| Crystal | Space group | Method | Drude plasma frequency [eV] |
|---|---|---|---|
| Ba3Ga2Ge4 | I41/amd | ML-r2SCAN meta-GGA | 2.2 |
| Pd5InSb | P3m1 | ML-r2SCAN meta-GGA | 4.8 |